Crystal; Symmetry; Theory; Remark; Predicted smallest same-k valence-to-conduction gap with SOC [eV]
CsKMg2Sb2; P4mm, no. 99; ML-HSE06; -; 1.44
NH4Cl; P-43m; ML-GW (G0W0@r²SCAN); -; 8.30
InAuS3; Pbcm, no. 57; ML-r2SCAN; -; 1.35
MgMnCrS4; C2/c, no. 15; ML-HSE06; -; 1.14
RbZnPO4; P2_1, no. 4; ML-r2SCAN; -; 4.70
Rb6SbO5Br; P-1, no. 2; ML-HSE06; -; 3.02
C6H9Cl2IN2; P-1, no. 2; ML-HSE06; -; 3.21
Al7Se10; P213; ML-r²SCAN+rVV10; -; 2.40
ordered Sr0.25Ca0.75O; C2/m, no. 12; ML-r2SCAN; -; 4.19
K2Na2ThO4; C2/m, no. 12; ML-HSE06; -; 3.43
KCeAuS3; Cmc2_1, no. 36; ML-HSE06; -; 1.55
RbTlMgCl6; P312; ML-HSE06; -; 3.75
AuYSnS3; Cmcm; ML-HSE06; -; 1.69
Ba2As2O7; C2/m, no. 12; ML-HSE06; -; 5.48
Mn3NiAsP3O14; P-1, no. 2; ML-HSE06; -; 2.45
SrSb3O4Cl3; C2, no. 5; ML-r²SCAN+rVV10; -; 2.97
SrAg2O4; I41/a; ML-GW (G0W0@r²SCAN); -; 2.38
TlNbI2Br4; P1, no. 1; ML-r²SCAN+rVV10; -; 1.06
K2SrCdP2; Pmc21; ML-GW (G0W0@r²SCAN); -; 1.47
Cs3I2Cl; P-3m1, no. 164; ML-HSE06; -; 4.73
Cs3Mo2O7Cl; P6_3/mmc, no. 194; ML-HSE06; -; 5.40
SrLa2H12Pt2; P-3m1, no. 164; ML-r2SCAN; -; 2.12
GaPHCl; P-3m1, no. 164; ML-r²SCAN+rVV10; -; 2.28
In2TiSe5; C2/m; ML-r2SCAN; -; 0.51
Ba2HfSe3S; Immm, no. 71; ML-r²SCAN+rVV10; -; 0.92
MgAl2Te4; R-3m, no. 166; ML-HSE06; -; 1.27
K2CeY2Se6; P-42_1m, no. 113; ML-HSE06; -; 1.76
Ca2Al4InCl3F16; P-1, no. 2; ML-HSE06; -; 5.61
K2CeSc2S6; R3, no. 146; ML-HSE06; -; 2.32
Rb3ScBi2; Ibam, no. 72; ML-HSE06; -; 0.72
Cs2Li4Er2VBr15; C2/c, no. 15; ML-HSE06; 4f levels left out; 2.71
Rb2CaCeS4; P2/m, no. 10; ML-HSE06; -; 2.18